These notes report only estimates from a machine-learned model of what the named methods would give, not calculations or measurements. Some random noise has been added.

Our ML-estimated r2SCAN+rVV10 estimate of the relaxed film-substrate work of separation for the Cr(110)/CaF2(111) (fluorite structure) boundary decorated with 11.8 atoms of H per square nanometre (remark: this method failed a lab check: a work of adhesion's change between two substrates) is about 0.33 J/m².
The defect-defect binding energy obtained with ML-estimated HSE06 for an extra Mn atom between lattice sites paired with a single Te atom replacing F at nearest-neighbour distance in CaF2 (remark: all defects neutral) is about 5.7 eV.
In this work, the capture energy (drop in energy on adding one neutral interstitial to the neutral cluster) for the defect in Si made by adding a single Cr interstitial to a complex of one vacancy and four N on adjoining lattice sites at the ML-estimated HSE06 level is about 0.22 eV.
The ML-estimated r2SCAN value of the interfacial dopant segregation energy for an interface between Hf and Ge(110) containing Bi on the Ge sublattice (remark: an idealized interface) is -1.6 eV.
The ML-estimated HSE06 data give the binding energy (neutral pair relative to its separate neutral parts, positive if bound) for interstitial Hf in the first coordination shell of the Bi-on-Sb substitution in zinc-blende GaSb as 0.5 eV.
Modelling the Nb interstitial in the interfacial region of amorphous Ta0.8Zr0.2O2.4/SiGe3(001) (remark: an idealized interface; a learned potential made the glass) with ML-estimated r2SCAN, one finds that the solute segregation energy (energy with the dopant at its preferred interface site less that with it in the semiconductor) is about -4.66 eV.
For one Ru atom in an interstitial position and Se occupying one Ge site side by side in germanium, the defect-pair binding energy (all species neutral, positive for attraction) expected from ML-estimated HSE06 is 0.88 eV.
Within the ML-estimated r2SCAN+rVV10 approximation, the relaxed work of separation (impurity left on the energetically preferred surface) for the Ga(010)-on-TaB(111) (CrB structure) interface carrying F at an areal density of 11.7 nm^-2 (remark: this method has passed no lab check, and failed one on pairs that react) takes the value about 1.2 J/m².
Modelling interstitial Ta at the interface of Si(001) with an overlayer of TiAl3 (D022) (remark: an idealized interface) with ML-estimated r2SCAN, one finds that the bulk-to-interface transfer energy (dopant energy at the best interface site minus that in the semiconductor) is about -1.7 eV.
